A fitted model's guesses (not first-principles results):

ML-DFT (r2SCAN) run on potassium indium gallium oxide K4InGa7O14 [R3] finished: optical dielectric constant = 3.04
ML-hybrid DFT (HSE06) run on ZnMnY2O6 [Pnma] finished: optical dielectric constant = 4.88
ML-DFT (r2SCAN) run on K9Nb3Te2S9O [R-3] finished: electronic dielectric permittivity ε_el (r2SCAN meta-GGA) = 3.73
ML-r2SCAN and HSE06 run on calcium copper fluoride Ca2CuF6 [Cmce] finished: optical dielectric constant = 2.20